# Learned estimates of DFT results for materials that may not exist (not calculations)

Calculations on aluminum tin oxide (Al4SnO8) (space group P-1) with ML-r2SCAN yield a hole effective mass of 5 mₑ.
With ML-r²SCAN+rVV10, we obtain for silver magnesium gallium selenide (AgMgGaSe3) (space group C222_1) a hole effective mass of 1.1 mₑ.
With ML-r²SCAN+rVV10, we obtain for Si6O11Br2 (space group Cmcm) a hole effective mass of 5 mₑ.
Calculations on Cs2KI5 (space group Fmmm) with ML-r²SCAN+rVV10 yield a hole effective mass of 1.5 mₑ.